Ba₂CaCu₂ZnO₆ in P4/mmm, #123, (103) face, from the bulk band edges by ML-DFT-r2SCAN → ionization energy 3.89 eV